# Learned estimates of DFT results for materials that may not exist (not simulated directly)

[ML-r2SCAN+rVV10 with HSE06 band edges] InCdSbTe in #160, hydrogen interstitial (remark: further charges may be stable): (+1/0) thermodynamic transition level above the valence band edge = 0.80 eV
[ML-r2SCAN with HSE06 band edges] GaAl2N3 in Cm, O on N's site (remark: further charges may be stable): (+1/0) thermodynamic transition level above the valence band edge = 4.37 eV
[ML-HSE06] PtN2S2 in C2/m, interstitial H (remark: further charges may be stable): (+1/0) thermodynamic transition level above the valence band edge = 1.58 eV
[ML-HSE06] strontium gallate (SrGa2O4) in #14, silicon-on-gallium substitution (remark: further charges may be stable): (+1/0) thermodynamic transition level above the valence band edge = 4.86 eV